According to ML-r2SCAN+rVV10, Mg8Cd16Ge7CrSe32 [C2, no. 5] has an energy of formation of -0.73 eV/atom. At the ML-r2SCAN+U level, the (0001) surface of HfW2O8 [P-31c] shows an ionization energy of 9.58 eV. According to ML-r²SCAN, the (0 1 0) surface plane of RhSi (rhodium monosilicide) [P2_1/c, no. 14] has a work function of 4.78 eV. According to ML-r²SCAN, an AlZn/ZrO2 stack, interfacial oxygen 4.5 nm⁻² (remark: a learned potential made the glass; this method failed a lab check) has an effective work function of 3.67 eV.